ML-HSE06 gives GaSi$_2$Te$_6$ (C2/c, no. 15) an estimated band gap of 0.00 eV.

ML-HSE06 gives Au$_{12}$Cu$_5$Rb$_9$Se$_6$S$_7$ (P31m, no. 157) an estimated band gap of 2.52 eV.

ML-HSE06 predicts that Pu2Cr2S4Cl3F (Pmm2) has an estimated band gap of 0.81 eV.

ML-HSE06 gives C$_{30}$H$_{30}$BrNO$_6$S (P1, no. 1) an estimated band gap of 4.09 eV.